Surrogate-model predictions

compound; space group; case; theory; remark; result
rutile TiO2; -; complex formed by sulfur on the oxygen site and zirconium on the titanium site (SO–ZrTi); ML-HSE06; shallow levels aren't counted; (4+/6+) defect level above the top of the valence band 1.16 eV
HfO2; Pca21; P on Hf's site next to W on Hf's site; estimated HSE06; shallow levels aren't counted; (+/2+) defect level below the bottom of the conduction band 2.55 eV
diamond-cubic Ge; -; complex formed by substitutional indium and substitutional zinc (InGe–ZnGe); ML-predicted HSE06; shallow levels aren't counted; (2−/−) defect level above the top of the valence band 0.33 eV
bixbyite In2O3; -; complex formed by calcium on the indium site and a hydrogen interstitial (Ca_In–H_i); ML-HSE06; shallow levels aren't counted; (0/+) defect level above the top of the valence band 0.33 eV
2H-MoS2; P63/mmc; Sr on Mo's site next to interstitial Cr; ML-HSE06; shallow levels aren't counted; (0/+) defect level above the top of the valence band 0.06 eV
zinc-blende BAs; -; complex formed by carbon on the boron site and titanium on the boron site (CB–TiB); ML-estimated HSE06; -; binding energy of the complex for Fermi energy at mid-gap (positive = bound) 0.15 eV
LiTaO3; R3c; interstitial zirconium diffusion, rhombohedral, net charge +4; ML-estimated HSE06; -; migration barrier 3.51 eV
periclase (MgO); -; complex formed by beryllium on the magnesium site and nitrogen on the oxygen site (BeMg–NO); surrogate HSE06; -; binding energy of the complex for (Be_Mg–N_O) (q = -1) formed from Be_Mg (q = 0) + N_O (q = -1) (positive = bound) 0.62 eV
zircon-type ZrSiO4; -; complex formed by beryllium on the silicon site and hafnium on the silicon site (BeSi–HfSi); surrogate HSE06; shallow levels aren't counted; (2−/−) defect level above the top of the valence band 1.72 eV
monoclinic Ga2O3; -; complex formed by tungsten on the gallium site and a hydrogen interstitial (W_Ga–H_i); ML-estimated HSE06; shallow levels aren't counted; (+/2+) defect level above the top of the valence band 3.13 eV
ZB InP; -; complex formed by silver on the indium site and a vanadium interstitial; ML-predicted HSE06; -; binding energy of the complex for neutral defects (positive = bound) 2.93 eV
diamond cubic Si; Fd-3m; interstitial Si next to interstitial vanadium (V, which isn't a vacancy); ML-estimated HSE06; -; binding energy of the complex for (Si_i–vanadium_i) (q = -1) formed from Si_i (q = -1) + vanadium_i (q = 0) (positive = bound) 2.45 eV
CaF2; Fm-3m; interstitial niobium diffusion, fluorite-type, doubly positive; ML-estimated HSE06; -; migration barrier 2.52 eV
monoclinic ZrO2; P21/c; Sc on Zr's site next to Si on O's site; ML-estimated HSE06; -; binding energy of the complex for neutral defects (positive = bound) 3 eV
YOF; R-3m; Pt migration by the interstitial mechanism, rhombohedral, charge 0; ML-predicted r2SCAN; -; migration barrier 1.49 eV
alpha-Al2O3; -; complex formed by iron on the aluminum site and a lithium interstitial (Fe_Al–Li_i); ML-estimated HSE06; -; binding energy of the complex for (Fe_Al–Li_i) (q = -1) formed from Fe_Al (q = -2) + Li_i (q = +1) (positive = bound) 1.64 eV